{"formula": "orthorhombic K4Li5Sc5Tl6Cl30", "sg": "No. 58", "xc": "ML-r2SCAN+rVV10", "predicted electronic band gap [eV]": 3.62}